The Zr–Nb exchange defect in orthorhombic ZrNbCo (space group Fmmm) (charge: 0) was studied in ML-DFT (r2SCAN), where its energy to exchange two nearby atoms equals 0.2 eV.
Within ML-DFT (r2SCAN), Ag and Y on each other's sites in YAg2 (space group Imma) (charge: 0) is found to have an energy to exchange two nearby atoms of 1.9 eV.
The Cu–Ni exchange defect in orthorhombic Ba6Cu2Ni (space group Immm) (charge: 0) was studied in ML-DFT (r2SCAN), where its energy to exchange two nearby atoms equals 0.0 eV.
Eu and Zn on each other's sites in EuZnSi (space group P63/mmc) (charge: 0) was studied in ML-DFT (r2SCAN), where its energy to exchange two nearby atoms equals 3.8 eV.
The Sn–Ir exchange defect in orthorhombic ScIr2Sn2 (space group Pmmn) (charge: 0) was studied in ML-DFT (r2SCAN), where its energy to exchange two nearby atoms equals 2.2 eV.
Within ML-DFT (r2SCAN), the Si–Te exchange defect in orthorhombic Sc7Si2Te2 (space group Imm2) (charge: 0) is found to have an energy to exchange two nearby atoms of 0.6 eV.
Within ML-DFT (r2SCAN), the Sb–Ba exchange defect in hexagonal Rb2Ba2SbP (space group P-6m2) (charge: 0) is found to have an energy to exchange two nearby atoms of 4.1 eV.
The Al–Sr exchange defect in orthorhombic Sr2Al2SiO7 (space group Cmm2) (charge: 0) was studied in ML-DFT (r2SCAN), where its energy to exchange two nearby atoms equals 4.7 eV.
The Ge–Ru exchange defect in cubic RuGe (space group P2_13) (charge: 0) was studied in ML-DFT (r2SCAN), where its energy to exchange two nearby atoms equals 3.0 eV.
Cr and In on each other's sites in Cr2InC (space group P63/mmc) (charge: 0) was studied in ML-DFT (r2SCAN), where its energy to exchange two nearby atoms equals 2.5 eV.
Within ML-DFT (r2SCAN), Cu and Ge on each other's sites in Cu5Ge2S7 (space group C2) (charge: 0) is found to have an energy to exchange two nearby atoms of 1.3 eV.
The B–Mo exchange defect in tetragonal B2MoO6 (space group P4_2/mnm) (charge: 0) was studied in ML-DFT (r2SCAN), where its energy to exchange two nearby atoms equals 2.7 eV.
Ti and Nb on each other's sites in Ti3NbB4 (space group Amm2) (charge: 0) was studied in ML-DFT (r2SCAN), where its energy to exchange two nearby atoms equals -0.1 eV.
Within ML-DFT (r2SCAN), the W–Nb exchange defect in cubic Nb3W (space group Pm-3n) (charge: 0) is found to have an energy to exchange two nearby atoms of 0.0 eV.
The Ge–Fe exchange defect in tetragonal LaFe2Ge2 (space group I4/mmm) (charge: 0) was studied in ML-DFT (r2SCAN), where its energy to exchange two nearby atoms equals 2.1 eV.
Within ML-r2SCAN+rVV10, Sb and Cs on each other's sites in Cs2Cu7Sb2 (space group P321) (charge: 0) is found to have an energy to exchange two nearby atoms of 2.4 eV.